Estimates for ideal, clean interfaces

According to ML-r²SCAN+rVV10, a film of LiI(111) on SrMg2Sb2(10-11) has an interfacial work of separation of 0.42 J/m^2.